# Properties predicted by machine learning for materials that may not exist (not first-principles results)

Calculations on triclinic GeH<sub>12</sub>C<sub>11</sub>SN (P-1) with ML-r2SCAN yield an average electron effective mass of 4 m_0.